Surrogate-model predictions

Calculations on orthorhombic Cu₃Sn(100) on a tetragonal KAgO(101) substrate with estimated r2SCAN+rVV10 (remark: this method failed a lab check: work of separation) yield a work of separation of 0.7 J/m².
Calculations on cubic Cu₁₅Si₄(110) on an orthorhombic P₂O₅(100) substrate with estimated r2SCAN+rVV10 (remark: this method failed a lab check: work of separation) yield a work of separation of 0.5 J/m².
Calculations on cubic TbZn(110) on a tetragonal CuAlTe₂(110) substrate with estimated r2SCAN+rVV10 (remark: this method failed a lab check: work of separation) yield a work of separation of 1.5 J/m².
Calculations on hexagonal Re(0001) on a cubic YH₂(111) substrate with estimated r2SCAN+rVV10 yield a work of separation of 2.9 J/m².
With estimated r2SCAN+rVV10, we obtain for monoclinic As₂Te₃(100) on a tetragonal KAlF₄(102) substrate a work of separation of 0.2 J/m².
With estimated r2SCAN+rVV10, we obtain for a film of Al(001) on Ta₂Si(112) (CuAl2 structure) (remark: this method has passed no lab check, and failed one on pairs that react) a work of separation of 3.2 J/m².
Calculations on tetragonal Cu₂ZnGeS₄(001) on a cubic LaN(100) substrate with estimated r2SCAN+rVV10 yield a work of separation of 1.4 J/m².
Calculations on cubic ThSe(100) on an orthorhombic BiF₃(010) substrate with estimated r2SCAN+rVV10 (remark: this method failed a lab check: work of separation) yield a work of separation of 1.4 J/m².
Calculations on orthorhombic Sn₂S₃(101) on an orthorhombic LaGaO₃(100) substrate with estimated r2SCAN+rVV10 yield a work of separation of 0.3 J/m².
Calculations on tetragonal PdHg(101) on a cubic Pd(110) substrate with estimated r2SCAN+rVV10 yield a work of separation of 2.7 J/m².
Calculations on orthorhombic PrScO₃(001) on an orthorhombic BaB₂Se₆(001) substrate with estimated r2SCAN+rVV10 yield a work of separation of 0.5 J/m².
Calculations on hexagonal Re(0001) on a rhombohedral CuCrO₂(11̄02) substrate with estimated r2SCAN+rVV10 (remark: this method failed a lab check: work of separation) yield a work of separation of 1.8 J/m².
Calculations on orthorhombic AuSn₄(010) on a cubic SrHg(100) substrate with estimated r2SCAN+rVV10 yield a work of separation of 1.8 J/m².
With estimated r2SCAN+rVV10, we obtain for tetragonal AgInS₂(110) on a tetragonal Pb₂ZrTiO₆(100) [perovskite (110)] substrate a work of separation of 0.9 J/m².
With estimated r2SCAN+rVV10, we obtain for cubic TaC(100) on a hexagonal MgB₂(101̄1) substrate a work of separation of 2.1 J/m².
Calculations on cubic Mo(100) on a tetragonal MoO₂(001) substrate with estimated r2SCAN+rVV10 yield a work of separation of 3.5 J/m².
With estimated r2SCAN+rVV10, we obtain for monoclinic TaS₃(102̄) on a tetragonal Pt₂Si(112) substrate a work of separation of 0.7 J/m².
With estimated r2SCAN+rVV10, we obtain for cubic Cu(110) on a rhombohedral SrSn₂As₂(0001) substrate a work of separation of 1.4 J/m².
Calculations on tetragonal Mo₂N(101) on an orthorhombic ThS₂(100) substrate with estimated r2SCAN+rVV10 (remark: this method failed a lab check: work of separation) yield a work of separation of 2.6 J/m².
With estimated r2SCAN+rVV10, we obtain for a film of Al(001) on HfN(110) (rock salt structure) (remark: this method has passed no lab check, and failed one on pairs that react) a work of separation of 3 J/m².
Calculations on cubic MgAu(100) on a cubic Cr(100) substrate with estimated r2SCAN+rVV10 yield a work of separation of 2.7 J/m².
With estimated r2SCAN+rVV10, we obtain for orthorhombic Nb₃B₄(001) on a cubic SrTe(100) substrate (remark: this method failed a lab check: work of separation) a work of separation of 1.2 J/m².
With estimated r2SCAN+rVV10, we obtain for cubic LaTe(100) on a tetragonal Nb₃B₂(110) substrate a work of separation of 2.5 J/m².
Calculations on cubic MgAg(110) on a cubic SiC₂N₄(100) substrate with estimated r2SCAN+rVV10 (remark: this method failed a lab check: work of separation) yield a work of separation of 1 J/m².
With estimated r2SCAN+rVV10, we obtain for orthorhombic Mo₂C(101) on a rhombohedral PdCoO₂(011̄2) substrate a work of separation of 3 J/m².
Calculations on rhombohedral PdCoO₂(011̄5) on a cubic Pt(100) substrate with estimated r2SCAN+rVV10 yield a work of separation of 3.1 J/m².
Calculations on monoclinic Pb₂O₃(100) on an orthorhombic YCrO₃(001) substrate with estimated r2SCAN+rVV10 yield a work of separation of 1.3 J/m².
With estimated r2SCAN+rVV10, we obtain for tetragonal CuGaS₂(110) on a tetragonal ZrO₂(100) substrate a work of separation of 1.3 J/m².
Calculations on orthorhombic ZrSi₂(010) on a hexagonal MgTe(112̄0) substrate with estimated r2SCAN+rVV10 (remark: this method failed a lab check: work of separation) yield a work of separation of 1.1 J/m².
With estimated r2SCAN+rVV10, we obtain for cubic MgSe(100) on a cubic CaTe(100) substrate a work of separation of 0.4 J/m².
Calculations on cubic TbAs(100) on a TiSi₂(001) [Fddd] substrate with estimated r2SCAN+rVV10 yield a work of separation of 1.6 J/m².
With estimated r2SCAN+rVV10, we obtain for P-3m1 MgO2H2(0001) on Fm-3m PrN(100) a work of separation of 0.7 J/m².